Approximate values from a learned model for possibly hypothetical materials (not first-principles results):

According to ML-r2SCAN+rVV10, Y (0001) on top of ε-TaN-structured TaN (11−20) (remark: this method failed a lab check) has a work of separation of 3.27 J/m². According to ML-r2SCAN and HSE06, Ti2ZrMg3N6 (C2/m, No. 12) has an electronic permittivity of 8.1. At the ML-r2SCAN+rVV10 with HSE06 band edges level, C2/m CuAl(11-2) on P41212 TeO2(110) (remark: this method failed a lab check) shows an electron barrier of 1.64 eV. According to ML-r2SCAN+rVV10, the (10-14) surface of In2SeS2 (R-3m) has a surface energy of 0.37 J/m². According to an ML model of the study of adsorption in HSE06+D4 (starting from r2SCAN's structures), the (121) facet of Ga2InMg6 (Immm, No. 71) has an adsorption energy of CO by HSE06+D4 of -0.64 eV. According to ML-r2SCAN+rVV10, amorphous Sn88Ge12 oxide (remark: a learned potential made the glass) has a density of 6.32 g/cm³. According to ML-r2SCAN, the (211) facet of TlTiHf8N5 (Fm-3, No. 202) has a surface energy of 2.04 J/m². At the ML-r2SCAN+U level, MnMg2K3F9 (P-3m1, No. 164) (remark: without LO-TO splitting) shows a highest zone-center phonon of 536 cm⁻¹. At the ML-r2SCAN level, glassy Te0.66Si0.17Zn0.12Zr0.05O1.88 (remark: a learned potential made the glass) shows a static dielectric constant of 16.2. According to ML-r2SCAN, diamond (100) contacted by CoAl has an interface energy of 4.06 J/m². According to ML-r2SCAN, crystalline MoNb on amorphous HfSiO4 with 7 O/nm² between them (remark: a learned potential made the glass; this method failed a lab check) has an effective work function of 4.60 eV. According to ML-r2SCAN with HSE06 band edges, a N-for-F substitution in Rh2MgF8 (P2_1/c, No. 14) (in the growth that favours it most) (remark: further charges may be stable) has a formation energy with Fermi level in mid gap of 3.12 eV.